Estimates, from a fitted model

compound | ML-estimated elastic constant c44 [GPa]
Fe₀.₉₄₃O₀.₃Se₀.₇ (Fm-3m), 23.6
Ca₃AlBN₄, 46.2
KY₂ZnNdTe₆, 16.1
Eu0.5Pb0.5Te, 20.9
CoTe6S13, 14.6
CeSi12, 57
Ho2Zr2O7, 92
Sr(HO)₂, 12.0